Learned estimates of DFT results for possibly hypothetical materials (not simulated directly).

Within ML-DFT-HSE06, the (31-3) face of Cd4Ge7Sb2O23 (#8) (from the bulk band edges) is found to have an IP of 8.6 eV.
The (100) face of LaAlOSe2 (#62) (from the bulk band edges) was studied in ML-DFT-HSE06, where its IP equals 5.8 eV.
The (31-1) face of Mg2Hf3O8 (#12) (from the bulk band edges) was studied in ML-DFT-r2SCAN, where its IP equals 7.3 eV.
The (101) face of Sr2BN2F (#13) (from the bulk band edges) was studied in ML-DFT-r2SCAN, where its IP equals 3.3 eV.
The (010) surface of TiO2 (Pca21) (from the bulk band edges) was studied in ML-DFT-r2SCAN, where its IP equals 8.0 eV.
Within ML-r2SCAN+U+rVV10, the (11-1) face of AgPO3F·3H2O (#2) (from the bulk band edges) is found to have an IP of 6.7 eV.
The (010) face of Pb3Ga2MoO9 (#2) (from the bulk band edges) was studied in ML-r2SCAN+U, where its IP equals 6.0 eV.
Within ML-DFT-HSE06, the (001) face of C18H14N4S3 (#15) (from the bulk band edges) is found to have an IP of 5.7 eV.
The (100) face of FeSbTe (#4) (from the bulk band edges) was studied in ML-DFT-r2SCAN, where its IP equals 4.9 eV.
The (100) face of BaZnPF (#129) (from the bulk band edges) was studied in ML-DFT-HSE06, where its IP equals 3.9 eV.
Within ML-DFT-HSE06, the (11-1) face of SrY3O(PO4)3 (#11) (from the bulk band edges) is found to have an IP of 8.0 eV.
Within ML-DFT-r2SCAN, the (021) face of Al4HfO8 (#12) (from the bulk band edges) is found to have an IP of 8.8 eV.
The (10-10) face of NdBeB2ON3 (#159) (from the bulk band edges) was studied in ML-DFT-r2SCAN (remark: 4f levels left out), where its IP equals 4.6 eV.
The (001) face of Rb2TiTe2Se (#2) (from the bulk band edges) was studied in ML-r2SCAN+rVV10, where its IP equals 4.3 eV.
Within ML-DFT-HSE06, the (100) face of γ-orthorhombic elemental boron (from the bulk band edges) is found to have an IP of 5.7 eV.
The (010) surface of K2TiO3 (Cc) (from the bulk band edges) was studied in ML-DFT-HSE06, where its IP equals 4.8 eV.
Within ML-DFT-HSE06, the (11-23) face of KBeAs (#187) (from the bulk band edges) is found to have an IP of 3.5 eV.
Within ML-DFT-HSE06, the (211) face of NiTiF6 (#225) (from the bulk band edges) is found to have an IP of 10.4 eV.
Within ML-DFT-HSE06, the (100) face of Mn2WO6 (#2) (from the bulk band edges) is found to have an IP of 7.4 eV.
The (311) surface of Gd3AsO7 (C2221) (from the bulk band edges) was studied in ML-DFT-r2SCAN, where its IP equals 6.1 eV.
Within ML-DFT-HSE06, the (10-11) face of Tl2Pb(SeO4)2 (#166) (from the bulk band edges) is found to have an IP of 6.9 eV.
The (10-10) surface of CrN2 (P63/mmc) (from the bulk band edges) was studied in ML-DFT-r2SCAN, where its IP equals 4.2 eV.
The (0001) surface of KSn(SO4)2 (P321) (from the bulk band edges) was studied in ML-r2SCAN+U, where its IP equals 5.1 eV.
Within ML-DFT-HSE06, the (001) face of Mn2P2O7 (dimanganese diphosphate) (#2) (from the bulk band edges) is found to have an IP of 7.5 eV.
The (101) face of Th2V2O9 (#64) (from the bulk band edges) was studied in ML-DFT-HSE06, where its IP equals 8.3 eV.
The (201) surface of Sr3AlAs3 (Cmce) (from the bulk band edges) was studied in ML-DFT-HSE06, where its IP equals 3.6 eV.
The (1-10) face of KAgS2O7 (#2) (from the bulk band edges) was studied in ML-DFT-r2SCAN, where its IP equals 6.6 eV.
Within ML-r2SCAN+rVV10, the (10-10) face of O (oxygen) (#152) (from the bulk band edges) is found to have an IP of 7.0 eV.
Within ML-DFT-r2SCAN, the (001) face of Sr6Mg7F26 (#71) (from the bulk band edges) is found to have an IP of 8.7 eV.
Within ML-DFT-r2SCAN, the (10-10) face of NaAlO2 (sodium aluminum dioxide) (#194) (from the bulk band edges) is found to have an IP of 5.4 eV.
The (001) face of La2Si4CN6 (#14) (from the bulk band edges) was studied in ML-DFT-HSE06, where its IP equals 5.3 eV.
The (010) face of LiGaF4 (#14) (from the bulk band edges) was studied in ML-DFT-HSE06, where its IP equals 11.1 eV.